# Estimates from a network trained on simulations for real and hypothetical materials

## LaNiB (lanthanum nickel boride) (space group C2/m)
ML-DFT (r2SCAN) results
modulus of rigidity: 31.3 GPa

## FeScF3 (iron scandium fluoride) (space group P2_1/m)
ML-r²SCAN+rVV10 results
modulus of rigidity: 21.0 GPa

## LiLa2US6 (space group P21/c)
ML-DFT (r2SCAN) results
modulus of rigidity: 26.6 GPa

## Sr3Al3As2P5 (space group P-3)
ML-DFT (r2SCAN) results
modulus of rigidity: 34.3 GPa

## Rh-Cd compound Rh7Cd6 (space group P-3m1)
ML-r²SCAN+rVV10 results
modulus of rigidity: 56 GPa

## PdWO3 (palladium tungsten oxide) (space group P2_1/m)
ML-r²SCAN+rVV10 results
modulus of rigidity: 44.1 GPa

## Zr5Si2As2 (space group Cmce)
ML-DFT (r2SCAN) results
modulus of rigidity: 68 GPa

## RhSn4 (space group P4/nbm)
ML-DFT (r2SCAN) results
modulus of rigidity: 34.1 GPa

## Li-Nb-V compound LiNbV (space group P4/nmm)
ML-DFT (r2SCAN) results
modulus of rigidity: 28.1 GPa

## Mg-Sc-Co-Pb compound Mg7Sc9CoPb3 (space group P-4m2)
ML-DFT (r2SCAN) results
modulus of rigidity: 34.8 GPa

## K3SbSe3 (space group P213)
ML-r²SCAN+rVV10 results
modulus of rigidity: 9.2 GPa

## NaRh5P3 (sodium rhodium phosphide) (space group Cmcm)
ML-DFT (r2SCAN) results
modulus of rigidity: 60 GPa

## Cs2TiW3O12 (cesium titanium tungsten oxide) (space group P2)
ML-DFT (r2SCAN) results
modulus of rigidity: 42.6 GPa

## ordered Ge0.25Sn0.75 (space group P-4m2)
ML-r²SCAN+rVV10 results
modulus of rigidity: 28.4 GPa

## MgTaBi (space group P4/nmm)
ML-DFT (r2SCAN) results
modulus of rigidity: 25.2 GPa

## SbSeCl (space group P3m1)
ML-DFT (r2SCAN) results
modulus of rigidity: 9.8 GPa